| Crystal | Symmetry | Case | Theory | Remark | Result |
|---|---|---|---|---|---|
| Ag$_{2}$BeSnS$_{4}$ | No. 82 | Co dopant on a Sn site | ML-r2SCAN with HSE06 band edges | further charges may be stable | (0/-) acceptor level above the valence band 0.76 eV |
| amorphous Si58K28B14 oxide | - | - | ML-r2SCAN+rVV10 | a learned potential made the glass | modulus of elasticity in tension 35.4 GPa |
| (100)-oriented GaOF surface | No. 14 | - | ML-DFT-r2SCAN | - | valence band maximum below the vacuum level 8.43 eV |
| SrSnP2 | I-42d | - | ML-r2SCAN and r2SCAN+rVV10 | - | static dielectric constant κ 18.0 |
| Sr$_{2}$Zn$_{2}$Ga | No. 12 | - | ML-DFT-r2SCAN | - | Drude plasma energy ħΩ_p 2.83 eV |
| CaHf$_{x}$Sn$_{1-x}$O$_{3}$ (x = 0.75)/strontium titanate heterojunction, coherently strained to (001)-oriented SrTiO$_{3}$ | - | - | an ML model of a dielectric-dependent hybrid+SOC | this method failed a lab check | conduction-band offset (second layer minus the first layer) -2.63 eV |
| CuInTiS4 | Imma | - | ML-DFT-r2SCAN | - | static dielectric constant κ 55.6 |
| Al11V5 | Cm | - | ML-DFT-PBEsol | - | B$_{0}$ 129 GPa |
| Mn$_{3}$Cd$_{3}$In$_{4}$Cl$_{16}$ | No. 7 | - | ML-r2SCAN+U+rVV10 | - | effective hole mass 3.7 m_0 |
| Si$_{1-x}$Ge$_{x}$ (x = 0.71875)/Si$_{1-x}$Ge$_{x}$ (x = 0.25) heterojunction, coherently strained to (001)-oriented Si | - | - | ML-HSE06+SOC | this method failed a lab check | conduction-band offset (second layer minus the first layer) -0.18 eV |
| BeZn$_{3}$Te$_{4}$ | No. 215 | vacant Te site, optimal growth conditions for forming the defect | ML-r2SCAN+rVV10 with HSE06 band edges | further charges may be stable | defect formation energy with E$_{F}$ halfway between the VBM and CBM 2.66 eV |
| melt-quenched amorphous SiO$_{2}$–TiO$_{2}$ (89 mol% SiO$_{2}$, 11 mol% TiO$_{2}$) | - | - | ML-r2SCAN with HSE06's shift | a learned potential made the glass; this method failed a lab check | predicted band gap energy by the Tauc method 5.19 eV |